Estimates, from a fitted model

For each compound: ML-estimated cell parameter a [Å]; ML-estimated Debye temperature [kelvins]; ML-estimated thermal conductivity [W m⁻¹ K⁻¹]
Sr2N3CuSn4 [P-4m2, #115]: 4.366 260 10.7
ZnMgFeF6 [P42/mnm, #136]: 5.120 480 3.20
CaLa2Ni2O6 [I4/mmm, #139]: 3.997 410 2.77
Cs2K0.7Rb0.3AgF6 [Fm-3m]: 8.88 200 0.89
CsKO [P4/nmm, #129]: 4.297 160 1.18
Hf5Ga2.27Sn0.73 [P63/mcm, #193]: 8.34 270 6.2
Ni16Sb7Ta6 [Fm-3m, #225]: 7.46 250 7.1
Cr0.02Zn0.98S0.75Se0.25 [Fm-3m]: 5.753 300 3.24